Surrogate-model predictions

Calculations on Cmcm TlI(010) on Pmc21 AlGaN2(010) [wurtzite (10-10)] with ML-estimated r2SCAN+rVV10 yield a work of interfacial separation of 0.81 J m⁻².
With ML-estimated r2SCAN+rVV10, we obtain for the I4/m Ta4N5 (001)/Imm2 SrSi6N8 (100) interface (remark: this method failed a lab check: work of separation) a work of interfacial separation of 2.37 J m⁻².